Rough figures, taken from calculations and perturbed at random

We ran approximate HSE06 on an O monovacancy next to an Al monovacancy in θ-aluminum(III) oxide (C2/m) and found that its binding energy (positive if they attract) (v_Al(-1) + v_O(+2) → v_Al–v_O(+1)) is 3.01 eV. When a Si-for-Ga substitution next to a F-for-N substitution in GaN (gallium mononitride) is calculated with approximate HSE06, the binding energy (positive if they attract) (F_N(+2) + Si_Ga(+1) → F_N–Si_Ga(+3)) is -1.48 eV. We ran approximate HSE06 on an Y-for-Hf substitution next to an In-for-Hf substitution in monoclinic hafnium(IV) oxide and found that its binding energy (positive if they attract) (In_Hf(-1) + Y_Hf(-1) → In_Hf–Y_Hf(-2)) is -0.27 eV. We ran approximate HSE06 on a vanadium-for-Si substitution next to a F-for-C substitution in 4H-carborundum (remark: F_C–vanadium_Si(+4) may not be converged) and found that its binding energy (positive if they attract) (F_C(+3) + vanadium_Si(+1) → F_C–vanadium_Si(+4)) is -0.39 eV. When C on B's site next to S on N's site in BN (F-43m) is calculated with approximate HSE06 (remark: C_B–S_N(0) can rearrange into a lower defect; C_B–S_N can rearrange into a lower defect), the binding energy (positive if they attract) (C_B(-1) + S_N(+1) → C_B–S_N(0)) is 1.34 eV. We ran approximate HSE06 on a C-for-N substitution next to a C-for-N substitution in AlN (aluminium nitride) and found that its binding energy (positive if they attract) (C_N(-1) + C_N(-1) → C_N–C_N(-2)) is -0.77 eV.